Neural-network predictions for known or invented materials (not calculations)

ML-DFT-r2SCAN run on orthorhombic PdS2Sn [Pmna] finished: hole effective mass = 0.6 m_e
ML-r2SCAN+U run on monoclinic O4RuV [P2/c] finished: hole effective mass = 2.2 m_e
ML-DFT-r2SCAN run on trigonal AsKLiNa [P-3m1] finished: hole effective mass = 1.8 m_e
ML-DFT-r2SCAN run on tetragonal Na2O4RbSb [I-42m] finished: hole effective mass = 8 m_e